At the ML-r2SCAN+rVV10 level, amorphous aluminum silicon hafnium oxynitride (Si/(Al+Si+Hf) = 0.33, Hf/(Al+Si+Hf) = 0.31, N/(N+O) = 0.47) (remark: a learned potential made the glass) shows a Young's modulus (Y) of 165 GPa. At the ML-r2SCAN+rVV10 level, amorphous Si59Al35Y6 oxynitride with 26% N (remark: a learned potential made the glass) shows a Young's modulus (Y) of 132 GPa. At the ML-r2SCAN+rVV10 level, amorphous tantalum yttrium tellurium oxynitride (Y/(Ta+Y+Te) = 0.21, Te/(Ta+Y+Te) = 0.05, N/(N+O) = 0.62) (remark: a learned potential made the glass) shows a Young's modulus (Y) of 132 GPa. According to ML-r2SCAN+rVV10, amorphous silicon sodium oxynitride (Na/(Si+Na) = 0.16, N/(N+O) = 0.48) (remark: a learned potential made the glass) has a Young's modulus (Y) of 128 GPa. At the ML-r²SCAN level, amorphous Co58Fe22Ta13Cu7 (remark: a learned potential made the glass; the modulus is about 15% above a fully relaxed glass's) shows a Young's modulus (Y) of 158 GPa. According to ML-r2SCAN+rVV10, a-Ge0.33Te0.35S0.32 (remark: a learned potential made the glass) has a Young's modulus (Y) of 20.8 GPa. At the ML-r2SCAN+rVV10 level, amorphous Si59Mg41 oxynitride with 34% N (remark: a learned potential made the glass) shows a Young's modulus (Y) of 135 GPa. At the ML-r²SCAN level, a-W0.37Si0.13B0.5 (remark: a learned potential made the glass; the modulus is about 15% above a fully relaxed glass's) shows a Young's modulus (Y) of 257 GPa.